Approximate values: calculated results with some random noise added.

Evaluating the ideal work of separation for the CdP2(100)/BiOF(001) interface with approximate r²SCAN+rVV10 gives about 0.25 J m-2.
The valence band offset (BaSnO3 relative to CuBSe2) that approximate r²SCAN+rVV10 with HSE06 band edges assigns to a BaSnO3(110)/CuBSe2(110) junction is -2.72 eV.
Approximate r2SCAN peak energy of the highest guest-atom jump for V(Ge)-mediated Ti(Ge) diffusion in rutile GeO2 (net charge -4): 3.60 eV.
Note on a Pd7Se4(110)/KNdTe2(10-14) Schottky contact (remark: this method failed a lab check: a barrier's change between two metals on one substrate; 4f levels left out): ΦBp with approximate r²SCAN+rVV10 with HSE06 band edges is 0.3 eV.
The peak energy of the highest guest-atom jump that approximate HSE06 assigns to V(Ga)-mediated In(Ga) diffusion in GaP (triply negative) (remark: The r2SCAN search in 216 sites also met a path whose top is at only about 2.1 eV) is about 2.2 eV.
For the LiO(0001)/WS2(0001) interface, the ideal work of separation at the approximate r²SCAN+rVV10 level of theory is 0.26 J m-2.
The short answer is that the approximate HSE06 binding energy (energy released on pairing) for (C(N)-Fe(Ga))^••• from C(N)^••• + Fe(Ga)^× for C on N's site next to Fe on Ga's site in wurtzite GaN (P63mc) (remark: C_N–Fe_Ga(+3) has rearranged away from the named sites; the host may rearrange around C_N(+3)) is about 1.31 eV.
